We used a machine-learned model to estimate what the named method would give for every value below; these are not calculations or measurements. Some random noise has been added.

The table lists the ML-estimated HSE06 hybrid DFT pair binding energy (positive = bound) for neutral defects for the Cr–vacancy pair in Si as about 2.2 eV.
With exchange and correlation described by ML-estimated HSE06 hybrid DFT, the pair binding energy (neutral defects, positive = bound) for the carbon interstitial adjacent to the chromium interstitial in Ge is 2.1 eV.
Within ML-estimated HSE06 hybrid DFT, the cumulative binding energy for the SbGa3V cluster in Ge (remark: all defects neutral) comes to 3.1 eV.
When a cluster of four Ge substituted next to a vacancy in diamond cubic Si (Fd-3m) with one vanadium atom in an interstitial position attached is treated with ML-estimated HSE06 hybrid DFT, the incremental binding energy (separate cluster and interstitial minus the combined complex, all neutral) is about 2.82 eV.
If you need the E_bind (isolated defects minus complex) for neutral defects for a substitutional N dopant adjacent to a substitutional Zr dopant in Si-I, ML-estimated HSE06 hybrid DFT gives 1.9 eV.
ML-estimated HSE06 hybrid DFT predicts the total binding energy for the B2Sb2V cluster in diamond cubic elemental silicon (#227) (remark: all defects neutral) to be 4.9 eV.
The ML-estimated HSE06 hybrid DFT result for the E_bind (positive = bound) for neutral defects of boron at an interstitial site paired with nitrogen substituting for silicon in zinc blende GeSi (ordered arrangement of the alloy atoms) is 4.06 eV.
System: a single Pd interstitial attached to a complex of one vacancy and four Te on adjoining lattice sites in diamond-cubic germanium; functional: ML-estimated HSE06 hybrid DFT; interstitial detachment energy (cost of moving the added interstitial far from the cluster, all species neutral): about 1.4 eV.
Q: What is the ML-estimated HSE06 hybrid DFT binding energy of the complex (neutral pair from neutral constituents, > 0 is attractive) for the Cr-H pair (Cr_i–H_i) in diamond cubic silicon? A: 1.5 eV.
With the ML-estimated HSE06 hybrid DFT functional, the binding energy of the complex (neutral defects, > 0 is attractive) for S on Si's site next to interstitial Ru in diamond cubic Si (Fd-3m) works out to about 0.9 eV.
The pair binding energy for neutral defects (positive if bound) obtained with ML-estimated HSE06 hybrid DFT for Y on Ge's site next to interstitial Cu in diamond-cubic Ge (Fd-3m) is 2.72 eV.
In ML-estimated HSE06 hybrid DFT, the trap binding energy (last interstitial only, all species neutral, positive if trapped) associated with the Ni interstitial bound to a single In2V defect in diamond cubic Si (Fd-3m) is 1.9 eV.
The value we adopt for the ML-estimated HSE06 hybrid DFT total binding energy of a vacant site bordered by two Se and one N in substitutional positions in Ge (remark: all defects neutral) is 6.63 eV.
ML-estimated HSE06 hybrid DFT interstitial trapping energy for an extra Fe atom between lattice sites attached to the dopant-decorated vacancy P2V in diamond cubic Si (Fd3̄m, no. 227) (remark: all defects neutral): 3.40 eV.
System: a Cr_i-Mn_Ge pair in zincblende Si0.5Ge0.5 (ordered arrangement of the alloy atoms); functional: ML-estimated HSE06 hybrid DFT; association energy (positive = bound) for neutral pair from neutral constituents: 2.4 eV.
